Estimates, from a fitted model

# ML-estimated energy gap [electronvolts]
Rb2Ag4Mn3N12O24: 2.52
Tl6SeCl3.96Br0.04: 2.12
Ca0.93Sn0.07Se: 3.40
RbSm(AsS3)2: 2.20
orthorhombic Mn0.64Zn0.36GeN2 [Pna21]: 2.57
Sb2O0.04Te2.96: 0.28
K2Sc3CuSe6: 1.45
Cs0.94Rb0.06AgO: 2.07
LaTiAgSeS3: 0.98
RbGdZnS3: 3.62
CoNiAs4O12: 3.02
ZnTa1.43Nb0.57O6: 3.77
Li2Te6GeGa2: 1.08
EuCu3Fe4Se12: 0.05
CdSn2Se5: 1.24
Zn2InCo3O8: 1.87
CeO6SbSr2: 2.38
AlHg2F5: 3.71
Rb2SnI4Br2 [Fm-3m]: 1.50
AgBS2: 3.36
Sm2MnBaO6: 2.10
NaBr0.04Cl0.96: 8.17
BiS0.09Se0.91I: 1.33
WSe1.1Te0.9: 1.16